Learned estimates of DFT results for materials that may not exist

crystal & symmetry & system & method & ionization potential [eV] \\
\hline
Ba8Hf3Sb4O24 (221) & Pm-3m, #221 & - & ML-r2SCAN & 4.7 \\
La2Hf3O7Se2 (041) & Cmc2_1, #36 & - & ML-r2SCAN & 5.1 \\
ZnIn2S4 & I-42m & (001) surface & ML-r2SCAN & 6.2 \\
Hf24SnSi7O64 & P-42m & (001) surface & ML-r2SCAN & 7.4 \\
SrLi2Se2 (10-11) & P-3m1, #164 & - & ML-r2SCAN & 4.7 \\
RbPb2I5 (001) & I4/mcm, #140 & - & ML-r2SCAN+rVV10 & 5.3 \\
RaO3 (101) & P-42_1m, #113 & - & ML-r2SCAN & 3.8 \\
Pb(BF4)Cl (1-23) & P-1, #2 & - & ML-r2SCAN+rVV10 & 8.0 \\
Bi2SeTe2 (100) & Pnma, #62 & - & ML-r2SCAN+rVV10 & 5.2 \\
Ba2TeSe2 (110) & I4/mmm, #139 & - & ML-r2SCAN & 4.4 \\
C10H12O3 (110) & P-1, #2 & - & ML-r2SCAN+rVV10 & 5.6 \\
Cs2NaGa3CTe6 (0001) & R-3m, #166 & - & ML-r2SCAN+rVV10 & 3.5 \\
Li8N2Po (100) & I4_1md, #109 & - & ML-r2SCAN+rVV10 & 3.4 \\
GaAlTeSe2 (010) & Cc, #9 & - & ML-r2SCAN+rVV10 & 5.7 \\
GaPO4 & P21/c & (011) surface & ML-r2SCAN & 8.4 \\
Ti3Al2S3O12 (110) & Ia-3d, #230 & - & ML-r2SCAN & 5.8 \\